Estimated by a model fitted to DFT

| crystal | space group | case | theory | remark | (-1/-2) thermodynamic transition level below the conduction band edge [eV] |
|---|---|---|---|---|---|
| ordered Hf0.5Zr0.5O2 | Pc | lithium–magnesium complex (Li_Hf–Mg_Zr), ordered arrangement of the alloy atoms | ML-predicted HSE | shallow levels aren't counted | 3.97 |